ML-r2SCAN+rVV10 with HSE06 band edges gives Pb(111) on ZnWO4(010) (wolframite structure) a Schottky barrier height for electrons of 0.48 eV.
ML-r2SCAN+rVV10 with HSE06 band edges predicts that W(110) on KBr(001) (rock salt structure) has a Schottky barrier height for electrons of 1.99 eV.